Estimated by a model fitted to DFT

1. Pnma Ir3Si4(100) on Pbcm PbO(100): ML-predicted r²SCAN+rVV10 (remark: this method failed a lab check: work of separation) work of separation 0.6 J/m²
2. TmN(100) on top of AgCl(100): ML-predicted r²SCAN+rVV10 work of separation 0.92 J/m²
3. P-62m TaN(11-20) on Pm-3m TbZn(111): ML-predicted r²SCAN+rVV10 work of separation 2.99 J/m²
4. interface between Rh(001) and Sn-terminated 211 MAX-structured Ti2SnC(0001): ML-predicted r²SCAN+rVV10 (remark: this method has passed no lab check, and failed one on pairs that react) work of separation 4.31 J/m²
5. Ta(110) on top of Rb3AuO(110): ML-predicted r²SCAN+rVV10 (remark: this method failed a lab check: work of separation) work of separation 0.35 J/m²
6. RbAu(110) on top of Cu3TaTe4(110): ML-predicted r²SCAN+rVV10 work of separation 1.02 J/m²
7. Fm-3m Cu(111) on F-43m BeS(100): ML-predicted r²SCAN+rVV10 (remark: this method failed a lab check: work of separation) work of separation 1.26 J/m²
8. Tm(0001) on top of La2BiO2(101): ML-predicted r²SCAN+rVV10 work of separation 2.33 J/m²
9. PrHg(100) on top of OsAl2(001): ML-predicted r²SCAN+rVV10 (remark: this method failed a lab check: work of separation) work of separation 2.41 J/m²
10. LuRh2(110) on top of CoSi(110): ML-predicted r²SCAN+rVV10 work of separation 4.15 J/m²
11. Bi2Ti4O11(100) on top of SnO(001): ML-predicted r²SCAN+rVV10 work of separation 0.22 J/m²
12. Pm-3m ScPt3(111) on Pm-3m CoAl(110): ML-predicted r²SCAN+rVV10 work of separation 4.06 J/m²
13. MgPdF6(01-12) on top of IrF3(01-12): ML-predicted r²SCAN+rVV10 work of separation 1.94 J/m²
14. Cmcm TaB(010) on Cmme Pb2OClF(111): ML-predicted r²SCAN+rVV10 (remark: this method failed a lab check: work of separation) work of separation 2.31 J/m²
15. SrHg(110) on top of CaNb2O4(010): ML-predicted r²SCAN+rVV10 (remark: this method failed a lab check: work of separation) work of separation 1.07 J/m²
16. NiGe(001) on top of Rb2TeCl6(110): ML-predicted r²SCAN+rVV10 (remark: this method failed a lab check: work of separation) work of separation 0.36 J/m²
17. P63/mmc Pt2Si3(0001) on Fm-3m Na2S(111): ML-predicted r²SCAN+rVV10 (remark: this method failed a lab check: work of separation) work of separation 0.7 J/m²
18. GaO2H(100) on top of BiAlO3(11-20): ML-predicted r²SCAN+rVV10 work of separation 1.89 J/m²
19. YGa2(0001) on top of ZrIr3(111): ML-predicted r²SCAN+rVV10 work of separation 3.52 J/m²
20. Pt(110) on top of V3Sb(110): ML-predicted r²SCAN+rVV10 work of separation 6.97 J/m²
21. HfH2(112) on top of YMg(110): ML-predicted r²SCAN+rVV10 work of separation 2.23 J/m²
22. OsP2(010) on top of Cu2ZnSiS4(110): ML-predicted r²SCAN+rVV10 work of separation 0.91 J/m²
23. BiTaO4(110) on top of ZnV2O6(001): ML-predicted r²SCAN+rVV10 work of separation 1.32 J/m²
24. R-3m BaSiF6(11-20) on R3m BaTiO3(11-20): ML-predicted r²SCAN+rVV10 work of separation 0.53 J/m²
25. GdTaO4(010) on top of Pr2O2S(0001): ML-predicted r²SCAN+rVV10 work of separation 1.29 J/m²
26. BaCu4S3(010) on top of CaWO4(001): ML-predicted r²SCAN+rVV10 work of separation 0.48 J/m²
27. Pm-3m FeNi3(110) on I4/mcm Nb5Si3(110): ML-predicted r²SCAN+rVV10 work of separation 4.34 J/m²
28. Fm-3m LaTe(100) on P63/mmc NiSb(0001): ML-predicted r²SCAN+rVV10 work of separation 2.11 J/m²
29. LaPd3(100) on top of GaSb(100): ML-predicted r²SCAN+rVV10 (remark: this method failed a lab check: work of separation) work of separation 2.88 J/m²
30. Pnma SrRuO3(100) on Fm-3m Pb(110): ML-predicted r²SCAN+rVV10 work of separation 1.17 J/m²
31. Se(10-10) on top of CoF2(100): ML-predicted r²SCAN+rVV10 work of separation 0.28 J/m²
32. Pt(111) on top of monoclinic MoO2(100): ML-predicted r²SCAN+rVV10 work of separation 2.14 J/m²